Rough figures, taken from calculations and perturbed at random

Calculations on the F_O-Sr_Hf complex in monoclinic HfO2 with approximate HSE06 (remark: the host may rearrange around F_O–Sr_Hf(+2); a lower state of F_O–Sr_Hf(+2) may be missing; the host may rearrange around Sr_Hf(+1)) yield a pair binding energy (F_O(+1) + Sr_Hf(+1) → F_O–Sr_Hf(+2)) of 0.42 eV.

With approximate HSE06, we obtain for Fe migration by the interstitial mechanism in GaN (P63mc) (wurtzite, charge +1, unpaired electrons: 3) a hopping barrier for long-range diffusion (within the (0 0 1) plane) of 0.6 eV.

With approximate HSE06, we obtain for the C_O-Mg_Al pair in α-Al2O3 a -1/-2 level, VBM-referenced of 5 eV.

Calculations on a nearest-neighbor pair of an O interstitial and C on the Si site in 4H-SiC (P63mc) with approximate HSE06 (remark: C_Si–O_i(+1) can rearrange into a lower defect; C_Si–O_i can rearrange into a lower defect) yield a +1/0 thermodynamic level below the CBM of 2.51 eV.

Calculations on Al on Y's site next to Si on Y's site in bixbyite Y2O3 with approximate HSE06 (remark: the host may rearrange around Al_Y–Si_Y(+3)) yield a binding energy with the Fermi level at the host's own trapped hole's level of 0.15 eV.

With approximate HSE06, we obtain for interstitial Mn diffusion in ZrO2 (P21/c) (monoclinic, charge +2, unpaired electrons: 3) (remark: If the spin changes on the way, to 5 unpaired electrons, the barrier in r2SCAN could be as low as 2.84 eV; If the spin changes on the way, to 5 unpaired electrons, the barrier in HSE06 could be as low as 2.46 eV) a rate-limiting migration barrier (along [1 0 1]) of 3.69 eV.

Calculations on a Zn atom occupying an Al site in wurtzite AlN with approximate HSE06 yield a transition level above valence band (0/-1) of 0.94 eV.

With approximate HSE06, we obtain for a single Li interstitial paired with the Ca-on-Ga substitution at nearest-neighbour distance in β-Ga2O3 a binding energy of the 0 complex of 0.86 eV.

With approximate HSE06, we obtain for O_int^0 in WSe2 (P63/mmc) (bulk 2H) a migration barrier (within the (0 0 1) plane) of 1.92 eV.

Calculations on substitutional S on the O site immediately neighbouring Li occupying one Zn site in wurtzite ZnO (P63mc) with approximate HSE06 (remark: a level of Li_Zn(0) may be missing; Li_Zn probably holds its hole too weakly here) yield a neutral complex dissociation energy of 0.8 eV.

With approximate HSE06, we obtain for Br_int with charge -1 in bulk hexagonal BN a migration barrier (within the (0 0 1) plane) of 0.02 eV.

With approximate HSE06, we obtain for Mg substituting for Zn with the O monovacancy as its nearest neighbour in crystalline InGaZnO4, with Ga and Zn ordered in rows a binding energy (positive if they attract) (Mg_Zn(0) + v_O(0) → Mg_Zn–v_O(0)) of -0.59 eV.